Answer: the room-temperature ML-estimated elastic stiffness constant C11 of the La-Rh-Bi compound LaRh4Bi12 is 95 GPa.
Answer: the room-temperature ML-estimated elastic stiffness constant C11 of Na0.9Hg0.1Cl is 45.6 GPa.